Estimated by a model fitted to DFT

crystal; case; theory; binding energy (positive if they attract) (Au_Si(-2) + S_C(+1) → Au_Si–S_C(-1)) [eV]
4H-SiC; Au_Si-S_C pair; ML-predicted HSE06; 3.49